Crystal & Method & Remark & Result \\
\hline
a-Sb$_{11}$Ge$_{17}$Si$_{19}$S$_{53}$ & ML-r2SCAN+D3 & a learned potential made the glass & predicted E$_{gap}$ (excl. tail states) 1.92 eV \\
amorphous Al55Si45 oxynitride with 7% N & ML-HSE & a learned potential made the glass & predicted bandgap with tail states 4.91 eV \\
amorphous Sb91Al9 oxide & ML-HSE & a learned potential made the glass & predicted bandgap with tail states 3.47 eV \\
a-As$_{36}$Si$_{16}$Se$_{23}$S$_{25}$ & ML-HSE & a learned potential made the glass & predicted E$_{gap}$ (excl. tail states) 2.49 eV \\